Machine-learning estimates, not calculations

{"compound": "I-42d ZnGeP2(110) on Fm-3m Rb2S(110)", "method": "ML-r2SCAN+rVV10", "work of separation [J/m2]": 0.75}
{"compound": "AlInN2(110) [Pmc2_1] [wurtzite (10-10)] covered by Ho(10-11) [P6_3/mmc]", "method": "ML-r2SCAN+rVV10", "remark": "this method failed a lab check: work of separation", "work of separation [J/m2]": 2.97}
{"compound": "Cu(111) [Fm-3m] covered by WC(11-20) [P-6m2]", "method": "ML-r2SCAN+rVV10", "work of separation [J/m2]": 3.54}
{"compound": "P-6m2 MoC(10-10) on Im-3m Ta(100)", "method": "ML-r2SCAN+rVV10", "work of separation [J/m2]": 5.5}
{"compound": "Pt(001) on VB(101) (CrB structure)", "method": "ML-r2SCAN+rVV10", "remark": "this method has passed no lab check, and failed one on pairs that react", "work of separation [J/m2]": 4.87}
{"compound": "NiAl(110) coating on MgWO4(010)", "method": "ML-r2SCAN+rVV10", "remark": "this method failed a lab check: a work of adhesion's change between two substrates", "work of separation [J/m2]": 0.72}
{"compound": "Ag4SiO4(101) [P4_2/n] covered by TaB2(10-11) [P6/mmm]", "method": "ML-r2SCAN+rVV10", "remark": "this method failed a lab check: work of separation", "work of separation [J/m2]": 2.02}
{"compound": "PbBr2(100) [Pnma] covered by MoP(10-10) [P-6m2]", "method": "ML-r2SCAN+rVV10", "remark": "this method failed a lab check: work of separation", "work of separation [J/m2]": 0.42}
{"compound": "Ag(111) coating on TiAl-ended Ti3AlC(111)", "method": "ML-r2SCAN+rVV10", "remark": "this method has passed no lab check, and failed one on pairs that react", "work of separation [J/m2]": 2.82}
{"compound": "Ti(0001) on CoSi2(111) (fluorite structure)", "method": "ML-r2SCAN+rVV10", "remark": "this method has passed no lab check, and failed one on pairs that react", "work of separation [J/m2]": 4.59}
{"compound": "SrCN2(01-12) [R-3m] covered by Ti(10-11) [P6_3/mmc]", "method": "ML-r2SCAN+rVV10", "remark": "this method failed a lab check: work of separation", "work of separation [J/m2]": 1.32}
{"compound": "InGaAs2(100) [P-4m2] [zincblende (110)] covered by NaInS2(10-14) [R-3m]", "method": "ML-r2SCAN+rVV10", "work of separation [J/m2]": 0.61}
{"compound": "Pt(111) coating on BeO(11−20)", "method": "ML-r2SCAN+rVV10", "remark": "this method failed a lab check: a work of adhesion's change between two substrates", "work of separation [J/m2]": 0.86}
{"compound": "Hf(0001) coating on BaO(001)", "method": "ML-r2SCAN+rVV10", "remark": "this method failed a lab check: a work of adhesion's change between two substrates", "work of separation [J/m2]": 1.46}
{"compound": "Au(001) coating on KBr(110)", "method": "ML-r2SCAN+rVV10", "remark": "this method failed a lab check: a work of adhesion's change between two substrates", "work of separation [J/m2]": 0.49}
{"compound": "P213 PdGa(100) on Pnma BaH2(001)", "method": "ML-r2SCAN+rVV10", "remark": "this method failed a lab check: work of separation", "work of separation [J/m2]": 1.1}
{"compound": "V3B4(001) [Immm] covered by WC(11-20) [P-6m2]", "method": "ML-r2SCAN+rVV10", "work of separation [J/m2]": 5.63}
{"compound": "NaNO3(0001) [R-3c] covered by NbRu(110) [P4/mmm]", "method": "ML-r2SCAN+rVV10", "remark": "this method failed a lab check: work of separation", "work of separation [J/m2]": 3.16}
{"compound": "Y3TaO7(100) [C222_1] covered by Gd2Sn2O7(110) [Fd-3m]", "method": "ML-r2SCAN+rVV10", "work of separation [J/m2]": 1.35}
{"compound": "ZrO2(100) [Pca2_1] covered by Ta2Se(001) [P4/nmm]", "method": "ML-r2SCAN+rVV10", "remark": "this method failed a lab check: work of separation", "work of separation [J/m2]": 0.37}
{"compound": "Mo2GaC(0001) [P6_3/mmc] covered by Sn(100) [I4_1/amd]", "method": "ML-r2SCAN+rVV10", "work of separation [J/m2]": 3.36}
{"compound": "MoO2(101) [P4_2/mnm] covered by Ti3Ge(101) [I-4]", "method": "ML-r2SCAN+rVV10", "work of separation [J/m2]": 3.97}
{"compound": "SiO2(101) [I-42d] covered by TlAgTe(001) [Pnma]", "method": "ML-r2SCAN+rVV10", "work of separation [J/m2]": 1.78}
{"compound": "P63/mmc Ti3AlC2(0001) on Cmcm HfTe5(010)", "method": "ML-r2SCAN+rVV10", "work of separation [J/m2]": 2.24}